Formula, Symmetry, Method, Remark, Result
Ni2Mg3Si, Fd-3m, ML-r²SCAN, -, visible transmittance T_vis at a film thickness of 10 nm 20.6 %
CuIn6Al8La24, P3m1, ML-r²SCAN, -, "ε″ (interband, 5 eV) 5.87"
BeGeSe2, P-3m1, ML-r2SCAN+rVV10, -, me* along c 0.62 m0
NiAuSe4, P21/c, ML-r²SCAN, -, ρλ product along the best axis 26.4 ×10⁻¹⁶ Ω m²
CuZn(110) in contact with SrF2(110) (fluorite structure), -, ML-r2SCAN+rVV10, this method failed a lab check, contact angle 136 °
(10-1) Al2Li2GeO5 surface, C2/m, ML-r²SCAN, -, filled surface-state position with respect to the VB maximum 0.247 eV
Sr2SiTe2S2, P1, ML-r2SCAN+rVV10 and r2SCAN, -, average LO phonon energy 20.5 meV
Al3ZnGeN5, Cm, ML-r²SCAN, -, mean atomic volume 10.7 Å3/atom
CsKBe2P2, Cmm2, ML-r2SCAN+rVV10, -, electron DOS effective mass 1.01 m0
Pt(111) in contact with LaAlO3(10−14) (rhombohedral perovskite structure), -, ML-r2SCAN+rVV10, this method failed a lab check, contact angle 112 °
Sr3CdSn3, C2/m, ML-r²SCAN, -, density of states at the Fermi energy 0.189 per eV per atom
AlBe2PTe2, P63mc, ML-r2SCAN+rVV10, -, density ρ 4.21 g cm⁻³
Ta16SnBa7O48, P-31m, ML-r2SCAN shifted to the HSE06 gap, -, Δn(λ → ∞) 0.097
bismuthyl nitrate, P21/c, ML-r2SCAN shifted to the HSE06 gap, -, optical absorption edge at 1 μm⁻¹ (direct transitions only) 4.37 eV
Cs2KLuI6, Fm-3m, ML-r2SCAN+rVV10, -, energy difference between the first and second conduction bands 0.00 eV
Sr7Si7PdPt8, R-3m, ML-r²SCAN, -, "ε″ (interband, 3 eV) 8.1"
non-crystalline Co38B29Fe15Nb18, -, ML-r²SCAN, a learned potential made the glass, average nearest-neighbor bond length 2.462 Å
PtGeS3, C2/m, ML-r2SCAN+rVV10, -, bulk modulus B 21 GPa
Cr2SeO9, P-3c1, ML-r2SCAN+rVV10, -, E_coh per atom 4.26 eV/atom
Mg7CaW8B24, P1, ML-HSE, -, magnetic moment per atom 0.000 μ_B/atom
RbCrMo2O8, P-3m1, ML-r2SCAN+U, -, site magnetic moment (max.) 2.37 μ_B
Ti3TaMo8, Pmma, ML-r²SCAN, -, "ε″ (interband, 0.75 eV) 55"
Ca7MnRh2O12, R32, ML-r2SCAN+U, -, phonon free energy Fph(600 K) -54 meV per atom
MgRhSn2, Pnma, ML-r²SCAN, -, elastic constant C11 133 GPa
Ag4GeSb2O9, P1, ML-r²SCAN, -, isochoric specific heat capacity (298 K) 0.356 J g⁻¹ K⁻¹
YCaMnAg, F-43m, ML-r²SCAN, -, Fermi-level density of states 0.81 per eV per atom
Hf9In2Ga2GeC4, P3m1, ML-r²SCAN, -, CIE 1976 lightness 75.0
Ga2CuPt4Sc, R-3m, ML-r²SCAN, -, maximum plasma energy ħω_p 6.21 eV
FeCo2SiO6, R3, ML-r2SCAN+U, -, Debye temperature from the first moment of the phonon density of states 834 K
Al3RhNiCoMn3, P-6, ML-r²SCAN, -, E_form (SOC) -0.46 eV/atom
WRbO3F, P21/m, ML-r²SCAN, -, highest phonon frequency ω_max 1048 1/cm
Zr6Cu2Ir3Rh, P4/mmm, ML-r²SCAN, -, transverse sound velocity 1.94 km/s